ML-r2SCAN, quasi-harmonic to first order gives ordered GeTe0.5SeS0.5 (P-43m) a r²SCAN orientation-averaged coefficient of linear thermal expansion at 300 K of 14.4 ppm/°C.
ML-r2SCAN predicts that Al9As8N (Cc) has an orientation-averaged linear expansion coefficient α(300 K) of 4.8 ppm/°C.
ML-r2SCAN predicts that PtHg4 (Im-3m) has an orientation-averaged linear expansion coefficient α(300 K) of 15.0 ppm/°C.
ML-r2SCAN, quasi-harmonic to first order gives ordered Hf0.5Zr0.5Ru (Fm-3m) a r²SCAN orientation-averaged coefficient of linear thermal expansion at 300 K of 6.3 ppm/°C.
ML-r2SCAN+rVV10 gives NdRe14Ge7B3O48 (Pbcn) an orientation-averaged linear expansion coefficient α(300 K) of 3.3 ppm/°C.
ML-r2SCAN, quasi-harmonic to first order predicts that ScNiBN (P4/nmm) has a r²SCAN orientation-averaged coefficient of linear thermal expansion at 300 K of 8.3 ppm/°C.
ML-r2SCAN gives Au5Al3 (P4/mmm) an orientation-averaged linear expansion coefficient α(300 K) of 17.2 ppm/°C.
ML-r2SCAN gives Sr2HfIrO6 (C2/m) an orientation-averaged linear expansion coefficient α(300 K) of 6.5 ppm/°C.
ML-r2SCAN gives orthorhombic SrCuO2 an orientation-averaged linear expansion coefficient α(300 K) of 11.7 ppm/°C.
ML-r2SCAN, quasi-harmonic to first order gives Sc3Ni2Ir4 (I41/amd) a r²SCAN orientation-averaged coefficient of linear thermal expansion at 300 K of 8.8 ppm/°C.
ML-r2SCAN, quasi-harmonic to first order predicts that VSi2As (P3m1) has a r²SCAN orientation-averaged coefficient of linear thermal expansion at 300 K of 6.9 ppm/°C.
ML-r2SCAN, quasi-harmonic to first order predicts that LaSc4S8 (R-3m) has a r²SCAN orientation-averaged coefficient of linear thermal expansion at 300 K of 11.4 ppm/°C.
ML-r2SCAN gives Ni3Pd2Rh3 (Pm) an orientation-averaged linear expansion coefficient α(300 K) of 11.3 ppm/°C.
ML-r2SCAN+rVV10 gives YBi2Cu2O4Se2 (I4/mmm) an orientation-averaged linear expansion coefficient α(300 K) of 12.5 ppm/°C.
ML-r2SCAN predicts that CaY7Zn4Rh8 (C2/m) has an orientation-averaged linear expansion coefficient α(300 K) of 11.1 ppm/°C.
ML-r2SCAN gives Sr2Cu3O5 (Cmmm) an orientation-averaged linear expansion coefficient α(300 K) of 12.1 ppm/°C.
ML-r2SCAN, quasi-harmonic to first order gives Lu2In7Sb9 (R-3) a r²SCAN orientation-averaged coefficient of linear thermal expansion at 300 K of 8.0 ppm/°C.
ML-r2SCAN, quasi-harmonic to first order gives Zr9Co4Ge (I4/mcm) a r²SCAN orientation-averaged coefficient of linear thermal expansion at 300 K of 9.6 ppm/°C.
ML-r2SCAN, quasi-harmonic to first order predicts that Y3Ni4Al4 (Immm) has a r²SCAN orientation-averaged coefficient of linear thermal expansion at 300 K of 11.9 ppm/°C.
ML-r2SCAN gives LaInO3 (Pnma) an orientation-averaged linear expansion coefficient α(300 K) of 7.9 ppm/°C.
ML-r2SCAN gives SrCo2O2 (I4_1/amd) an orientation-averaged linear expansion coefficient α(300 K) of 9.0 ppm/°C.
ML-r2SCAN predicts that VB (Cmcm) has an orientation-averaged linear expansion coefficient α(300 K) of 5.2 ppm/°C.
ML-r2SCAN, quasi-harmonic to first order gives ThHf2N2 (R-3m) a r²SCAN orientation-averaged coefficient of linear thermal expansion at 300 K of 6.2 ppm/°C.
ML-r2SCAN predicts that ordered Ta0.5Nb3.5IrRu7 (R3m) has an orientation-averaged linear expansion coefficient α(300 K) of 6.7 ppm/°C.
ML-r2SCAN+rVV10, quasi-harmonic to first order predicts that ReB26N27 (Cm) has a r²SCAN orientation-averaged coefficient of linear thermal expansion at 300 K of 3.6 ppm/°C.
ML-r2SCAN, quasi-harmonic to first order predicts that Hf4ZnIn3TeC5 (P2_1/m) has a r²SCAN orientation-averaged coefficient of linear thermal expansion at 300 K of 9.7 ppm/°C.
ML-r2SCAN, quasi-harmonic to first order predicts that B2Ge2O7 (C2/c) has a r²SCAN orientation-averaged coefficient of linear thermal expansion at 300 K of 3.1 ppm/°C.
ML-r2SCAN, quasi-harmonic to first order gives Be2SiO4 (I-4) a r²SCAN orientation-averaged coefficient of linear thermal expansion at 300 K of 4.1 ppm/°C.
ML-r2SCAN, quasi-harmonic to first order gives Zr3GeN (Cmcm) a r²SCAN orientation-averaged coefficient of linear thermal expansion at 300 K of 7.3 ppm/°C.
ML-r2SCAN, quasi-harmonic to first order gives ZrZn3 (Pmmn) a r²SCAN orientation-averaged coefficient of linear thermal expansion at 300 K of 14.6 ppm/°C.
ML-r2SCAN, quasi-harmonic to first order predicts that Au2(SO4)3 (C2/c) has a r²SCAN orientation-averaged coefficient of linear thermal expansion at 300 K of 15.6 ppm/°C.
ML-r2SCAN, quasi-harmonic to first order gives Y3Fe6Ge2 (C2/m) a r²SCAN orientation-averaged coefficient of linear thermal expansion at 300 K of 11.1 ppm/°C.